Q: What does ML-r2SCAN with HSE06 band edges give for Cl on O's site in Dy4MgNiO8 [Pnma] (remark: further charges may be stable; 4f levels left out)?
A: The transition level above valence band (+1/0) is 3.38 eV.

Task: estimate the ML-r2SCAN+rVV10 result for the (01-14) face of Cd5F2H7MnO11 [P3m1].
Answer: ionization energy 6.25 eV

Task: estimate the ML-r²SCAN result for O6PbRb3Sb [Pm] (T/K = 300).
Answer: isotopically pure lattice thermal conductivity 2.18 W/(m K)

Q: What does ML-HSE06 give for a-Ga15Ge28Se7S50 (at.%) (remark: a learned potential made the glass)?
A: The predicted gap without tail states is 2.53 eV.

Task: estimate the ML-RPBE result for the (10-10) face of PbRu [P6/mmm].
Answer: adsorption energy of CO by RPBE -1.70 eV

Q: What does ML-r²SCAN give for the (112) face of BeMoO6Sr2 [I4/m] (from the bulk band edges)?
A: The ionization energy is 6.60 eV.

Q: What does ML-r²SCAN give for the (0001) face of N2SnTi3 [P63/mmc]?
A: The work function is 4.86 eV.

Q: What does ML-r²SCAN give for Ti3Rh5 on InP(001)?
A: The interface energy is 0.41 J/m².